| crystal | space group | system | theory | remark | result |
|---|---|---|---|---|---|
| cubic BaF2(110) on rhombohedral MgTiO3(01-12) | - | - | ML-r²SCAN+rVV10 with HSE06 band edges | - | valence-band edge of BaF2 above that of MgTiO3 -2.46 eV |
| Zr2Si on AlGaAs2(110) | - | - | ML-r²SCAN with HSE06 band edges | this method failed a lab check | Ec − EF at the interface 0.72 eV |
| rhombohedral GeSb2Te4(0001) with a cubic SrHg(110) overlayer | - | - | ML-r²SCAN+rVV10 | this method failed a lab check | work per unit area to separate the interface into two free surfaces 0.96 J m-2 |
| monoclinic Hf5Pb8Ge3O24 | Pm | - | ML-r2SCAN | - | high-frequency dielectric constant ε∞ (r2SCAN) 5.11 |
| Mg2CuAu3 | R-3m | (21-31) surface | ML-r2SCAN | - | γ_surf 1.11 J m-2 |
| rhombohedral CuLa3O2Se3 | R-3c | (01-11) slab, from the bulk band edges | ML-HSE06 | - | ionization potential (IP) 4.80 eV |
| SrCu5Si2 | Immm | - | ML-r2SCAN | - | heat of formation -0.18 eV/atom |
| melt-quenched amorphous Si25Ca8.6Mg5.5O54.9N6.1 | - | - | ML-r2SCAN | a learned potential made the glass | energy of formation per atom -2.82 eV/atom |
| Zr3SiBr8 | I-42m | - | ML-HSE06 | without LO-TO splitting | highest-frequency Γ mode without LO–TO splitting 435 cm-1 |
| TiN(001) on ScB2(10−11) (aluminium diboride structure) | - | - | ML-r²SCAN+rVV10 | this method failed a lab check | reversible work per unit area to separate the interface into two free surfaces 1.85 J m-2 |
| amorphous Sb45In23Se32 | - | - | ML-r2SCAN | a learned potential made the glass | static relative permittivity εr 37.0 |
| SrGa4O7 | C2/c | (001) surface, from the bulk band edges | ML-HSE06 | - | ionization potential (IP) 7.52 eV |
| melt-quenched amorphous Si-B-Ti-O (cation ratio Si:B:Ti = 50:29:21) | - | - | ML-r²SCAN with HSE06's shift | a learned potential made the glass; this method failed a lab check | predicted Tauc-plot optical bandgap 4.91 eV |
| monoclinic calcium lanthanum nitride CaLaN4 | C2 | - | ML-HSE06 | - | predicted energy band gap 0.00 eV |
| rhombohedral ZrH2S | R3m | - | ML-r2SCAN | - | high-frequency dielectric constant ε∞ (r2SCAN) 16.1 |
| Sc2Nb3C4 | C2/m | (20-3) surface | ML-r2SCAN | - | work function Φ 3.54 eV |